| crystal | method | interface energy per unit area [J m-2] |
|---|---|---|
| YRh/AlGaN₂(0001̄) stack | ML-r2SCAN meta-GGA | 0.99 |